Y4MoO8 is described by an ML-estimated bulk modulus of 147 GPa.
The accepted ML-estimated lattice thermal conductivity κ_L of SiBrO is 1.54 W m⁻¹ K⁻¹.
Summary
Gd3.75Sc0.25S6
ML-estimated band gap energy: 2.5 eV
The accepted ML-estimated atomic volume of MgRe4Hg6Br6 is 24.3 Å³.
Likewise, GaFe2B2 possesses an ML-estimated modulus of rigidity of 99 gigapascals.
We study KMn, whose ML-estimated enthalpy of formation ΔH_f is 0.11 eV/atom.
For Ca6TiO8: ML-estimated Debye characteristic temperature ≈ 470 K
As a reference point, Ca3.84Sr0.16Ti3O10 has an ML-estimated band gap energy of 3.16 eV.
Reminder to self: ML-estimated volume per atom of YbSeSnPd = 22.0 Å³.
In addition, the ML-estimated lattice parameter c of Ca2Mn3(PO)2 (I4/mmm) is 25.54 Å.
IIRC the ML-estimated heat of formation of Zr0.89Y0.11Te1.926 is around -1.0 eV/atom.
The ML-estimated highest phonon frequency of TaMoAs is of order 268 cm⁻¹.
Does anyone have the ML-estimated bulk modulus K of CaZn3Ti4O12 handy?
It's 202 gigapascals.
Near room temperature, the ML-estimated thermal conductivity λ of Mg3Ge is 0.42 W/(cm K).
- B0.4La1.6Co2Se2O3: ML-estimated fundamental gap ~ 1.87 eV
Nominal ML-estimated melting point of B5Rh (I4/mcm): 1509 kelvins